Within ML-r2SCAN meta-GGA, B and Co on each other's sites in Y3Co13B2 in Cm (charge: 0) is found to have a swap energy ΔE_swap for two nearby atoms of 0.94 eV.
As and Au on each other's sites in AuAs in P21/m (charge: 0) was studied in ML-r2SCAN meta-GGA, where its swap energy ΔE_swap for two nearby atoms equals 1.32 eV.
The (Sn_Ir + Ir_Sn) defect complex in Sr3IrSn3 in C2/m (charge: 0) was studied in ML-r2SCAN meta-GGA, where its swap energy ΔE_swap for two nearby atoms equals 1.37 eV.
Within ML-r²SCAN+U, the (Si_Ir + Ir_Si) defect complex in Ir2SiO7 in P21 (charge: 0) is found to have a swap energy ΔE_swap for two nearby atoms of 1.80 eV.
S and C on each other's sites in C8H9NO2S in P-1 (charge: 0) was studied in ML-r2SCAN meta-GGA, where its swap energy ΔE_swap for two nearby atoms equals 0.97 eV.
Paired Dy-on-C and C-on-Dy antisites in monoclinic KDy(CO3)2 in C2/c (charge: 0) was studied in ML-r2SCAN meta-GGA, where its swap energy ΔE_swap for two nearby atoms equals 4.67 eV.
The (Cu_Ge + Ge_Cu) defect complex in Cu2Ge in P-62m (charge: 0) was studied in ML-r2SCAN meta-GGA, where its swap energy ΔE_swap for two nearby atoms equals 0.52 eV.
Within ML-r²SCAN+U, the (Ni_Nb + Nb_Ni) defect complex in nickel(II) niobate in P-1 (charge: 0) is found to have a swap energy ΔE_swap for two nearby atoms of 1.75 eV.
The (Ga_Tl + Tl_Ga) defect complex in Tl3Ga2P5 in P-43m (charge: 0) was studied in ML-r2SCAN meta-GGA, where its swap energy ΔE_swap for two nearby atoms equals -0.16 eV.
Within ML-r²SCAN+rVV10, the (Co_La + La_Co) defect complex in La2CoN2 in I4/mmm (charge: 0) is found to have a swap energy ΔE_swap for two nearby atoms of 5.33 eV.
The (Ag_Mg + Mg_Ag) defect complex in AgMgPaO4 in Pnma (charge: 0) was studied in ML-r2SCAN meta-GGA, where its swap energy ΔE_swap for two nearby atoms equals 0.84 eV.
The (Ca_In + In_Ca) defect complex in NaCa4InS6 in C2/m (charge: 0) was studied in ML-r²SCAN+rVV10, where its swap energy ΔE_swap for two nearby atoms equals 0.26 eV.
Within ML-r2SCAN meta-GGA, the (Ge_Ti + Ti_Ge) defect complex in YTi2Ge20 in Fd-3m (charge: 0) is found to have a swap energy ΔE_swap for two nearby atoms of 1.99 eV.
The (Te_Sn + Sn_Te) defect complex in Nb6SnTe in Pm-3 (charge: 0) was studied in ML-r2SCAN meta-GGA, where its swap energy ΔE_swap for two nearby atoms equals 0.52 eV.
Within ML-r²SCAN+U, the (Ni_W + W_Ni) defect complex in strontium nickel tungstate in Fm-3m (charge: 0) is found to have a swap energy ΔE_swap for two nearby atoms of 3.61 eV.
Within ML-r2SCAN meta-GGA, the (Al_Hf + Hf_Al) defect complex in HfAl12 in I4/mmm (charge: 0) is found to have a swap energy ΔE_swap for two nearby atoms of 1.41 eV.
The (Ge_Mg + Mg_Ge) defect complex in chalcopyrite magnesium germanium diphosphide (charge: 0) was studied in ML-r2SCAN meta-GGA, where its swap energy ΔE_swap for two nearby atoms equals 1.48 eV.
Within ML-r2SCAN meta-GGA, the (Cr_Ni + Ni_Cr) defect complex in Ni4CrC4 in I4/m (charge: 0) is found to have a swap energy ΔE_swap for two nearby atoms of 0.97 eV.
The (Ti_Ta + Ta_Ti) defect complex in Ti22Ta2O49 in Pm (charge: 0) was studied in ML-r²SCAN+U, where its swap energy ΔE_swap for two nearby atoms equals -0.21 eV.
Within ML-r2SCAN meta-GGA, the (Zr_La + La_Zr) defect complex in CaLa2ZrO6 in R3 (charge: 0) is found to have a swap energy ΔE_swap for two nearby atoms of 1.07 eV.
Within ML-r2SCAN meta-GGA, the (Ba_Mg + Mg_Ba) defect complex in BaMgSi in Pnma (charge: 0) is found to have a swap energy ΔE_swap for two nearby atoms of 1.92 eV.
The (Ni_Si + Si_Ni) defect complex in SrNi2Si2 in I4/mmm (charge: 0) was studied in ML-r2SCAN meta-GGA, where its swap energy ΔE_swap for two nearby atoms equals 1.78 eV.
The (Mo_Mn + Mn_Mo) defect complex in Mn9Mo4O3 in P63/mmc (charge: 0) was studied in ML-r2SCAN meta-GGA, where its swap energy ΔE_swap for two nearby atoms equals 0.57 eV.
Within ML-r2SCAN meta-GGA, Al and S on each other's sites in BaAlSbS4 in Pna21 (charge: 0) is found to have a swap energy ΔE_swap for two nearby atoms of 5.86 eV.